Note: every value here is a machine-learned estimate of the named method's result; none was calculated or measured. Some random noise has been added.

As for the ZrGe2/Si(001) heterointerface hosting a single Ag interstitial (remark: an idealized interface), the segregation energy (energy change on moving the dopant from inside the semiconductor to its most stable interface site) with estimated r2SCAN comes out at about -1.9 eV.
Estimated r2SCAN dopant segregation energy for substitutional Bi at the interface that Si(001) forms with YGe (remark: an idealized interface): about -1.3 eV.
Checked the estimated r2SCAN dopant segregation energy (best interface site relative to the semiconductor interior, negative if the interface is preferred) for H at an interstitial site at the junction of Ta5Si3 and Ge(001) (remark: an idealized interface) and got -1.67 eV.
The estimated r2SCAN prediction for the bulk-to-interface segregation energy of interstitial Mo at an interface site in the W/SiGe(110) stack (remark: an idealized interface) is about -2.7 eV.
